ZnCoSi2O6 (C2/c) by ML-r²SCAN+U shifted to the HSE06 gap => α at 589 nm (direct transitions only) 0.0 per μm